Estimates, from a fitted model

# ML-estimated band gap [eV]
NbBi3O7: 2.7
PbLi2Se8: 1.4
Cd4Sb3S8Cl: 2.0
Hf3K4S14: 2.6
Na0.6K0.4YS2: 3.9
LiHSeO4: 5.1
NiSrSeO: 0.9
VIn0.04Bi0.96O4 (Cmcm, orthorhombic): 2.5
ZrSe0.1S1.9: 1.7
AsORu: 1.4
Bi3In2Te7Cl: 0.59
Sn6Nd14Na3O36: 4.6
RbScTe2O6: 3.9
RbTa2Li3Se12: 1.7
CdLi2GeSe4: 2.2
BiAgTeS (R-3m, rhombohedral): 0.38
Rb3In2Br9: 3.4
K3In0.8Ga0.2As2: 1.0
KLaIn4Se8: 1.9
BaLa1.5Pr0.5S4: 2.7
KSbZr0.4P1.6S6 (P21, monoclinic): 2.5
AlErLa2TeO9: 4.4
CuRbAsO4: 2.5
Cu0.68Li0.3Pb0.25In0.75Se2: 1.3